Estimates, from a fitted model

For each compound: ML-estimated Debye temperature [K]; ML-estimated formation enthalpy [eV/at.]; ML-estimated atomic volume [Å³]; ML-estimated hardness [GPa]
Ag8SnTe6 142 -0.17 26.1 0.9
CsAsFe 176 -0.40 28.8 2.4
Mg3Sc4TeS8 347 -1.92 21.9 3.3
CuBiSe0.98S0.02O 245 -0.72 17.44 1.6
Zr5Si2.57Ru0.43 377 -0.88 18.90 11
Na0.7Cu0.15P0.015As0.135 260 -0.27 25.7 1.2
V4Co2C [Fd-3m, No. 227] 495 -0.33 11.47 11
DyHf10S18 275 -1.83 20.7 4.8
MnTiSb 322 -0.43 17.82 5.1
LaSiIr3 275 -0.79 17.10 7.4
Ca2Mn2NiAs2O2 285 -1.57 15.77 4.9
Mn2.15Ag1.25Ir3.75B2 272 -0.28 12.98 6.9
LiSn2O4 437 -2.00 11.96 7.1
Na1.9SAg0.1 328 -1.18 23.2 0.9
LiGe2Rh 325 -0.51 14.68 4.4
Ag7Ge2 [Cmmm, No. 65] 211 0.04 16.90 2.8
Pt0.9Ir0.1 237 0.05 14.93 1.0
BiCd2O2(AsO4) 289 -1.43 14.24 3.9
LuRe3O12 232 -2.02 16.54 3.9
Y3Bi4Pt3 [I-43d] 192 -0.93 24.0 3.6
La3Sn5Zr 232 -0.81 28.0 3.1
CuAs [P4/mmm, No. 123] 257 -0.02 16.22 2.0
Cr0.38Ru0.62 424 0.04 13.24 5.0
Co7W3 452 -0.03 11.98 10